Machine-learning estimates, not calculations

Q: What does surrogate HSE06 give for the 1NN complex of the La_Hf substitutional defect with a single In atom replacing Hf in monoclinic HfO2 (remark: shallow levels aren't counted)?
A: The 0/-2 charge-state transition energy above the VBM is 1.31 eV.

Task: estimate the surrogate HSE06 result for the nearest-neighbour pair of a single Zr atom replacing Al and Cd occupying one Al site in wurtzite AlN (remark: shallow levels aren't counted).
Answer: transition level above valence band (0/-1) 5.04 eV

Task: estimate the ML-predicted HSE06 result for In on B's site next to a vacancy of N in h-BN (P63/mmc) (remark: shallow levels aren't counted).
Answer: energy of the 0/-1 transition above the valence band top 3.79 eV

Q: What does ML-estimated HSE06 give for the nearest-neighbour configuration of C at a site normally held by Si and Ag on the Si sublattice in quartz (SiO2) (P3221) (remark: shallow levels aren't counted)?
A: The position of the +1/0 level above the VBM is 0.96 eV.

Task: estimate the ML-estimated HSE06 result for the Se-on-O substitution in the first coordination shell of interstitial Fe in bixbyite In2O3 (remark: shallow levels aren't counted).
Answer: transition level above valence band (+1/0) 2.54 eV

Q: What does ML-estimated HSE06 give for In on Zr's site next to W on Hf's site in Hf0.5Zr0.5O2 in hafnia's polar orthorhombic form, with Hf and Zr in alternate (001) planes (remark: shallow levels aren't counted)?
A: The -1/-2 thermodynamic level (from VBM) is 4.86 eV.